AgH<sub>8</sub>C<sub>4</sub>Se<sub>2</sub>NO<sub>4</sub> [#14] / ML-r2SCAN+rVV10 / predicted energy gap 2.79 eV
Si<sub>3</sub>O<sub>4</sub>Br<sub>2</sub>H<sub>2</sub> [#121] / ML-r2SCAN / predicted energy gap 5.57 eV